amorphous silicon boron barium oxide (Si0.9B0.06Ba0.04O1.93) by ML-r2SCAN meta-GGA (remark: a learned potential made the glass) -> total dielectric constant (electronic + ionic) 4.27
amorphous Ba0.9Pr0.1O1.05 on SiGe3 by ML-r2SCAN with hybrid band edges (remark: a learned potential made the glass; this method failed a lab check; 4f levels left out) -> electron barrier height 1.35 eV